Estimated by a model fitted to DFT

With surrogate r2SCAN+rVV10, we obtain for Sr4P2O(110) [I4/mmm] deposited on NbRuSb(110) [F-43m] a work of separation of 1.31 J/m².